an ML model of a dielectric-dependent hybrid+SOC predicts that a KTaO$_3$/LaSc$_{0.75}$Lu$_{0.25}$O$_3$ heterostructure on GdScO$_3$(001) (remark: this method failed a lab check) has a valence band step from LaSc$_{0.75}$Lu$_{0.25}$O$_3$ to KTaO$_3$ of -0.44 eV.
an ML model of a dielectric-dependent hybrid+SOC predicts that a PbHfO$_3$/BiLuO$_3$ heterostructure on Ca$_{0.5}$Pb$_{0.5}$HfO$_3$(001) (remark: this method failed a lab check) has a valence band step from BiLuO$_3$ to PbHfO$_3$ of -0.28 eV.
an ML model of a dielectric-dependent hybrid+SOC gives PbZr0.5Ti0.5O3/BaGeO3 on PrScO3(001) (remark: this method failed a lab check) a valence band step from BaGeO$_3$ to PbZr$_{0.5}$Ti$_{0.5}$O$_3$ of 0.82 eV.
an ML model of a dielectric-dependent hybrid+SOC gives a K$_{0.5}$Na$_{0.5}$TaO$_3$/Y$_{0.5}$Bi$_{0.5}$ScO$_3$ heterostructure on InScO$_3$(001) (remark: this method failed a lab check) a valence band step from Y$_{0.5}$Bi$_{0.5}$ScO$_3$ to K$_{0.5}$Na$_{0.5}$TaO$_3$ of -0.86 eV.
an ML model of a dielectric-dependent hybrid+SOC predicts that a β-AlIn$_{0.5}$Ga$_{0.5}$O$_3$/β-(Al$_{0.25}$Ga$_{0.75}$)$_2$O$_3$ heterostructure on β-Al$_{0.25}$Ga$_{1.75}$O$_3$($\bar{2}$01) (remark: this method failed a lab check) has a valence band step from β-Al$_{0.5}$Ga$_{1.5}$O$_3$ to β-AlIn$_{0.5}$Ga$_{0.5}$O$_3$ of 0.28 eV.
an ML model of a dielectric-dependent hybrid+SOC predicts that a β-Al$_{0.5}$In$_{0.5}$GaO$_3$/β-Al$_{0.25}$In$_{0.25}$Ga$_{1.5}$O$_3$ heterostructure on β-In$_{0.25}$Ga$_{1.75}$O$_3$(001) (remark: this method failed a lab check) has a valence band step from β-Al$_{0.25}$In$_{0.25}$Ga$_{1.5}$O$_3$ to β-Al$_{0.5}$In$_{0.5}$GaO$_3$ of 0.15 eV.
an ML model of a dielectric-dependent hybrid+SOC predicts that a β-Al$_{0.5}$In$_{0.5}$GaO$_3$/β-(Al$_{0.75}$Ga$_{0.25}$)$_2$O$_3$ heterostructure on β-Al$_{0.25}$Ga$_{1.75}$O$_3$($\bar{2}$01) (remark: this method failed a lab check) has a valence band step from β-Al$_{1.5}$Ga$_{0.5}$O$_3$ to β-Al$_{0.5}$In$_{0.5}$GaO$_3$ of 0.80 eV.
an ML model of a dielectric-dependent hybrid+SOC predicts that a β-Ga$_2$O$_3$/β-(Al$_{0.75}$Ga$_{0.25}$)$_2$O$_3$ heterostructure on β-Al$_{0.25}$In$_{0.25}$Ga$_{1.5}$O$_3$(010) (remark: this method failed a lab check) has a valence band step from β-Al$_{1.5}$Ga$_{0.5}$O$_3$ to β-Ga$_2$O$_3$ of 0.15 eV.
an ML model of a dielectric-dependent hybrid+SOC predicts that a La$_{0.5}$Y$_{0.5}$Al$_{0.75}$In$_{0.25}$O$_3$/AgTaO$_3$ heterostructure on LaAlO$_3$(001) (remark: this method failed a lab check) has a valence band step from AgTaO$_3$ to La$_{0.5}$Y$_{0.5}$Al$_{0.75}$In$_{0.25}$O$_3$ of -1.06 eV.
an ML model of a dielectric-dependent hybrid+SOC predicts that a β-Al$_{0.25}$In$_{0.5}$Ga$_{1.25}$O$_3$/β-Al$_{0.75}$In$_{0.25}$GaO$_3$ heterostructure on β-Ga$_2$O$_3$(010) (remark: this method failed a lab check) has a valence band step from β-Al$_{0.75}$In$_{0.25}$GaO$_3$ to β-Al$_{0.25}$In$_{0.5}$Ga$_{1.25}$O$_3$ of 0.13 eV.
an ML model of a dielectric-dependent hybrid+SOC predicts that a β-(In$_{0.25}$Ga$_{0.75}$)$_2$O$_3$/β-(Al$_{0.75}$Ga$_{0.25}$)$_2$O$_3$ heterostructure on β-In$_{0.25}$Ga$_{1.75}$O$_3$(001) (remark: this method failed a lab check) has a valence band step from β-Al$_{1.5}$Ga$_{0.5}$O$_3$ to β-In$_{0.5}$Ga$_{1.5}$O$_3$ of 0.33 eV.
an ML model of a dielectric-dependent hybrid+SOC gives a LaScO$_3$/Ba$_{0.5}$Sr$_{0.5}$Zr$_{0.25}$Hf$_{0.75}$O$_3$ heterostructure on LaScO$_3$(001) (remark: this method failed a lab check) a valence band step from Ba$_{0.5}$Sr$_{0.5}$Zr$_{0.25}$Hf$_{0.75}$O$_3$ to LaScO$_3$ of 0.51 eV.